Surrogate-model predictions

- fluorite-type calcium fluoride (Fm-3m, #225), Ta hopping between interstitial positions, q = +2: ML-r²SCAN migration barrier 2.31 eV
- rhombohedral lanthanum aluminate (R-3c, #167), Au hopping between interstitial positions, q = +1: ML-estimated r²SCAN migration barrier 1.13 eV
- monoclinic hafnium oxide (P21/c, #14), C hopping between interstitial positions, q = +2: ML-estimated r²SCAN migration barrier 1.7 eV
- orthorhombic yttrium fluoride (Pnma, #62), Ta hopping between interstitial positions, q = 0: ML-estimated r²SCAN migration barrier 1.14 eV
- 3C-silicon carbide (F-43m, #216), migration of the La_{C}–V_{C} pair, q = +1: ML-predicted r²SCAN migration barrier 6.07 eV
- zinc-blende boron arsenide (F-43m, #216), Cu hopping between interstitial positions, q = 0: estimated r²SCAN migration barrier 0.95 eV
- Cu2O (Pn-3m), In migration by the interstitial mechanism, cuprite, charge +1: estimated HSE06 migration barrier 0.39 eV
- gallium phosphide, Co hopping between interstitial positions, q = +1: surrogate r²SCAN migration barrier 0.64 eV
- rutile germanium dioxide (P42/mnm, #136), migration of the S_{O}–V_{O} pair, q = 0: ML-predicted HSE06 migration barrier 3.92 eV
- tetragonal zirconia (P42/nmc, #137), migration of the Ba_{Zr}–V_{Zr} pair, q = -6: ML-predicted HSE06 migration barrier 3.14 eV
- Si (Fd-3m), Cr migration by the vacancy mechanism, diamond-cubic, on Si's site, paired with a vacancy of Si, charge 0: ML-estimated HSE06 migration barrier 1.6 eV
- platinum, migration of the Zn_{Pt}–V_{Pt} pair: surrogate r²SCAN migration barrier 1.29 eV
- β-silicon nitride (P63/m, #176), Sb hopping between interstitial positions, q = +3: ML-predicted r²SCAN migration barrier 0.34 eV
- garnet YAG (Ia-3d, #230), In hopping between interstitial positions, q = +3: estimated r²SCAN migration barrier 1.05 eV
- titanium nitride, migration of the Ru_{N}–V_{N} pair: ML-r²SCAN migration barrier 3.78 eV
- iridium, migration of the In_{Ir}–V_{Ir} pair: ML-estimated r²SCAN migration barrier 2.69 eV
- θ-alumina (C2/m, #12), migration of the Fe_{Al}–V_{Al} pair, q = -1: ML-predicted r²SCAN migration barrier 3.05 eV
- cadmium telluride, N hopping between interstitial positions, q = +1: surrogate r²SCAN migration barrier 0.89 eV
- diamond-cubic carbon (Fd-3m, #227), Re hopping between interstitial positions, q = 0: estimated r²SCAN migration barrier 3.33 eV
- orthorhombic disilicon dinitride oxide (Cmc21, #36), As hopping between interstitial positions, q = 0: surrogate r²SCAN migration barrier 0.81 eV
- Ge (Fd-3m), Ru migration by the vacancy mechanism, diamond-cubic, on Ge's site, paired with a vacancy of Ge, charge -2: ML-predicted r²SCAN migration barrier 1.49 eV
- bixbyite scandium oxide (Ia-3, #206), Te hopping between interstitial positions, q = +6: estimated r²SCAN migration barrier 2.89 eV
- zinc selenide, migration of the In_{Zn}–V_{Zn} pair, q = -1: ML-r²SCAN migration barrier 1.53 eV
- Cu (Fm-3m), Zn migration by the vacancy mechanism, fcc, on Cu's site, paired with a vacancy of Cu: estimated r²SCAN migration barrier 0.84 eV